Estimates for ideal, clean interfaces

LaPt<sub>2</sub>(111) (Fd-3m) deposited on HfW<sub>2</sub>(111) (Fd-3m) was studied in surrogate r2SCAN+rVV10, where its work of separation equals 4.77 J/m².
Within surrogate r2SCAN+rVV10, Mo<sub>3</sub>Ge(111) (Pm-3n) deposited on CaF<sub>2</sub>(111) (Fm-3m) (remark: this method failed a lab check: work of separation) is found to have a work of separation of 1.38 J/m².
Within surrogate r2SCAN+rVV10, ZrGe<sub>2</sub>(010) (Cmcm) deposited on BaMoO<sub>4</sub>(001) (I4<sub>1</sub>/a) (remark: this method failed a lab check: work of separation) is found to have a work of separation of 0.95 J/m².
Within surrogate r2SCAN+rVV10, TlBiS<sub>2</sub>(10-14) (R-3m) deposited on VS<sub>4</sub>(11-1) (C2/c) is found to have a work of separation of 0.33 J/m².
FeNi<sub>3</sub>(111) (Pm-3m) deposited on SrMg(110) (Pm-3m) was studied in surrogate r2SCAN+rVV10, where its work of separation equals 2.43 J/m².
Within surrogate r2SCAN+rVV10, PdCu<sub>3</sub>(100) (Pm-3m) deposited on TlF(100) (Pbcm) (remark: this method failed a lab check: work of separation) is found to have a work of separation of 1.06 J/m².
Within surrogate r2SCAN+rVV10, NbB(010) (Cmcm) deposited on TiAl<sub>3</sub>(112) (I4/mmm) is found to have a work of separation of 3.87 J/m².
Within surrogate r2SCAN+rVV10, PrH<sub>2</sub>(110) (Fm-3m) deposited on TaSi<sub>2</sub>(10-10) (P6<sub>4</sub>22) is found to have a work of separation of 2.38 J/m².